To the reader: each result here is what a machine-learned model estimates the named functional would give, not a calculation or measurement. Some random noise has been added.

For a system consisting of Al₃Sc(111) deposited over H at 7.8 atoms per nm² on TiSi(001) (remark: this method has passed no lab check, and failed one on pairs that react), the ML-estimated r2SCAN+rVV10 relaxed interfacial work of separation is 1.93 J/m2.
Modelling a vacant site bordered by two Te and two In in substitutional positions in diamond-cubic Ge (remark: all defects neutral) with ML-estimated HSE06, one finds that the cumulative binding energy is about 6.4 eV.
Within the ML-estimated r2SCAN approximation, the work of separation for the Pd(111)/Si₂N₂O(110) interface with 6.9 Cr atoms per square nanometre (remark: not checked against measurements) takes the value 2.36 J/m2.
The complex binding energy for neutral pair from neutral constituents (energy cost of separating the pair) for a nearest-neighbor Ti_i–Pd_Cd pair in zincblende CdTe, according to ML-estimated HSE06, is 2.6 eV.
Our ML-estimated r2SCAN+rVV10 estimate of the relaxed work of adhesion for Sr(111) on V₂C(111) with 11.2 atoms of B per square nanometre trapped beneath the film (remark: this method has passed no lab check, and failed one on pairs that react) is about 2.7 J/m2.
For the best-site segregation energy (interface minus semiconductor interior) for substitutional Se on the Si site at the ScPt₃ (relaxed from COD 1523300)/Si(001) interface (remark: an idealized interface), the ML-estimated r2SCAN value is about -1.6 eV.
For a system consisting of the B_i defect at the interface between PdSn₃ and Si(001) (remark: an idealized interface), the ML-estimated r2SCAN best-site segregation energy (interface minus semiconductor interior) is -3.6 eV.
